Machine-learning estimates, not calculations

estimated r2SCAN+rVV10 predicts that the orthorhombic YGe (111)/hexagonal Nb2AlC (10-10) interface has a work of separation of 1.78 J m-2.
estimated r2SCAN+rVV10 predicts that the orthorhombic Zr3AlN (010)/orthorhombic Cr3C (010) interface has a work of separation of 4.99 J m-2.
estimated r2SCAN+rVV10 gives the cubic YSe (100)/monoclinic Cu2SiSe3 (010) interface (remark: this method failed a lab check: work of separation) a work of separation of 1.3 J m-2.
estimated r2SCAN+rVV10 predicts that the cubic SrF2 (111)/tetragonal CaWO4 (001) interface has a work of separation of 0.83 J m-2.
estimated r2SCAN+rVV10 gives the hexagonal Re (0001)/orthorhombic Cr3C2 (001) interface a work of separation of 5.2 J m-2.
estimated r2SCAN+rVV10 gives the cubic PrHg (100)/tetragonal MoSi2 (110) interface a work of separation of 2.88 J m-2.
estimated r2SCAN+rVV10 gives the cubic NbN (100)/cubic Al (100) interface a work of separation of 1.64 J m-2.
estimated r2SCAN+rVV10 predicts that Sr (111) on Ti2N (110) (remark: this method has passed no lab check, and failed one on pairs that react) has a work of separation of 1.62 J m-2.
estimated r2SCAN+rVV10 gives the cubic Nb3Ge (111)/trigonal SrZn2P2 (0001) interface (remark: this method failed a lab check: work of separation) a work of separation of 2.84 J m-2.
estimated r2SCAN+rVV10 predicts that the cubic SrS (100)/cubic C (110) interface has a work of separation of 0.53 J m-2.
estimated r2SCAN+rVV10 predicts that Im-3m Nb(110) on Pm-3m ThRh3(110) has a work of separation of 4.97 J m-2.
estimated r2SCAN+rVV10 predicts that the monoclinic Pd7Se2 (001)/orthorhombic Ir2Si (100) interface has a work of separation of 3.37 J m-2.
estimated r2SCAN+rVV10 gives R-3c RhF3(01-12) on P-3m1 Cs2PtC2(11-20) a work of separation of 1.4 J m-2.
estimated r2SCAN+rVV10 predicts that the orthorhombic ZrPtGe (101)/trigonal BaSb2O6 (10-11) interface (remark: this method failed a lab check: work of separation) has a work of separation of 2.37 J m-2.
estimated r2SCAN+rVV10 predicts that the tetragonal FePt (101)/cubic TiW (100) [bcc (100)] interface has a work of separation of 4.36 J m-2.
estimated r2SCAN+rVV10 predicts that P6/mmm VB2(10-11) on F-43m BAs(110) (remark: this method failed a lab check: work of separation) has a work of separation of 1.95 J m-2.